Estimates for ideal, clean interfaces

ML-estimated r²SCAN+rVV10 gives Fm-3m Co2MnSi(110) on P63/mmc PtSn(10-10) a W_sep of 2.58 J/m^2. ML-estimated r²SCAN+rVV10 gives cubic Ir(111) on FeB-type ZrGe(001) a W_sep of 3.83 J/m^2. ML-estimated r²SCAN+rVV10 predicts that tetragonal SnF4(001) on cubic CdS(110) has a W_sep of 0.31 J/m^2. ML-estimated r²SCAN+rVV10 gives Pa-3 PdAs2(110) on P31c Ge3N4(10-10) (remark: this method failed a lab check: work of separation) a W_sep of 2.04 J/m^2. ML-estimated r²SCAN+rVV10 gives anti-ThCr2Si2-type Gd2BiO2(001) on tetragonal SrS2(001) (remark: this method failed a lab check: work of separation) a W_sep of 3.26 J/m^2. ML-estimated r²SCAN+rVV10 predicts that rock-salt HoS(100) on tetragonal WSi2(001) has a W_sep of 1.84 J/m^2. ML-estimated r²SCAN+rVV10 gives orthorhombic VB(010) on tetragonal Ta2Si(101) a W_sep of 5.25 J/m^2. ML-estimated r²SCAN+rVV10 predicts that Fm-3m SrF2(111) on P-3m1 Nd2O2Se(0001) has a W_sep of 1.43 J/m^2. ML-estimated r²SCAN+rVV10 gives tetragonal PdHg(111) on cubic SrHg(100) a W_sep of 2.38 J/m^2. ML-estimated r²SCAN+rVV10 predicts that tetragonal CuInS2(101) on zinc-blende BeTe(110) has a W_sep of 0.55 J/m^2. ML-estimated r²SCAN+rVV10 predicts that hexagonal Hf2S(0001) on TiO2(101) [I41/amd] (remark: this method failed a lab check: work of separation) has a W_sep of 2.76 J/m^2. ML-estimated r²SCAN+rVV10 predicts that tetragonal CuGaS2(101) on cubic Ar(111) has a W_sep of 0.15 J/m^2. ML-estimated r²SCAN+rVV10 predicts that cubic CrN(100) on orthorhombic SrN6(001) has a W_sep of 0.82 J/m^2. ML-estimated r²SCAN+rVV10 gives the HfO2(−111) (baddeleyite structure)/Ce(001) interface (remark: this method failed a lab check: a work of adhesion's change between two substrates) a W_sep of 1.83 J/m^2. ML-estimated r²SCAN+rVV10 predicts that tetragonal FePt(100) on tetragonal Y2BiO2(103) has a W_sep of 2.08 J/m^2. ML-estimated r²SCAN+rVV10 predicts that Fd-3m MgAl2O4(100) on R3m MoS2(0001) has a W_sep of 0.27 J/m^2. ML-estimated r²SCAN+rVV10 predicts that trigonal BaMg2Sb2(0001) on cubic CdS(111)B has a W_sep of 1.04 J/m^2. ML-estimated r²SCAN+rVV10 gives bcc W(110) on orthorhombic LaAsTe(100) (remark: this method failed a lab check: work of separation) a W_sep of 2.09 J/m^2. ML-estimated r²SCAN+rVV10 predicts that orthorhombic Al2TiO5(010) on rhombohedral CsGeI3(11-20) has a W_sep of 0.46 J/m^2. ML-estimated r²SCAN+rVV10 gives P63/mmc C(0001) on Fddd TiSi2(001) a W_sep of 0.36 J/m^2. ML-estimated r²SCAN+rVV10 gives α-V2C(010) on TaN(11-20) [P-6m2] a W_sep of 5.22 J/m^2. ML-estimated r²SCAN+rVV10 gives the YB-terminated YB2(11−21) (aluminium diboride structure)/Cr(110) interface (remark: this method has passed no lab check, and failed one on pairs that react) a W_sep of 4.05 J/m^2. ML-estimated r²SCAN+rVV10 gives Pm-3m SrTl(111) on Cmcm Sr2Ta2O7(010) (remark: this method failed a lab check: work of separation) a W_sep of 1 J/m^2. ML-estimated r²SCAN+rVV10 predicts that Fd-3m C(100) on P4/mbm RbAlF4(001) has a W_sep of 0.23 J/m^2.